* amorphous Pr0.6Y0.4O1.5 on GaN: ML-r2SCAN with hybrid band edges (remark: a learned potential made the glass; this method failed a lab check; 4f levels left out) electron barrier 1.4 eV
* a-Si0.8La0.2O1.38N0.35/4H-SiC gate stack: ML-r2SCAN with hybrid band edges (remark: a learned potential made the glass; this method failed a lab check) electron barrier 2.2 eV
* amorphous La0.7Sc0.3O1.5 on Ge: ML-r2SCAN with hybrid band edges (remark: a learned potential made the glass; this method failed a lab check) electron barrier 2.8 eV
* amorphous Be0.5Zr0.5O1.09N0.27 on GaAs: ML-r2SCAN with hybrid band edges (remark: a learned potential made the glass; this method failed a lab check) electron barrier 1.5 eV
* a-La0.8Si0.2O1.6/single-layer MoTe2 gate stack: ML-r2SCAN with hybrid band edges (remark: a learned potential made the glass; this method failed a lab check) electron barrier 3.2 eV
* a-Ho2O3/GaP gate stack: ML-r2SCAN with hybrid band edges (remark: a learned potential made the glass; this method failed a lab check; 4f levels left out) electron barrier 1.1 eV
* a-TaO2.14N0.24/single-layer MoS2 gate stack: ML-r2SCAN with hybrid band edges (remark: a learned potential made the glass; this method failed a lab check) electron barrier 1.0 eV
* amorphous Ni0.6Ta0.4O1.6 on 4H-SiC: ML-r2SCAN with hybrid band edges (remark: a learned potential made the glass; this method failed a lab check) electron barrier 0.5 eV
* a-GeO2/InGaAs2 gate stack: ML-r2SCAN with hybrid band edges, after melting in r2SCAN (remark: this method failed a lab check) electron barrier 1.7 eV
* a-Ca0.7Ti0.3O1.11P0.12/InP gate stack: ML-r2SCAN with hybrid band edges (remark: a learned potential made the glass; this method failed a lab check) electron barrier 2.4 eV
* a-Hf0.8Pr0.2O1.9/GaN gate stack: ML-r2SCAN with hybrid band edges (remark: a learned potential made the glass; this method failed a lab check; 4f levels left out) electron barrier 1.8 eV
* a-Al0.6N0.4O1.5/GaN gate stack: ML-r2SCAN with hybrid band edges (remark: a learned potential made the glass; this method failed a lab check) electron barrier 2.5 eV